Compound; Space group; Functional; Bulk elastic modulus [GPa]
tetragonal CoAg2Zn5; No. 139; ML-r2SCAN+rVV10; 119